Estimates for ideal, clean interfaces

formula, functional, work of separation per unit area [J/m2]
LaPt2(100) [Fd-3m]/ZrPtGe(100) [Pnma] interface, ML-estimated r2SCAN+rVV10, 3.4
B6P(0001) [R-3m]/NiCl2(0001) [R-3m] interface, ML-estimated r2SCAN+rVV10, 0.26
Mg2Sn(110) [Fm-3m]/GaAs(110) [F-43m] interface, ML-estimated r2SCAN+rVV10, 0.76
Pm(0001) [P63/mmc]/Ir3Si(001) [I4/mcm] interface, ML-estimated r2SCAN+rVV10, 4.46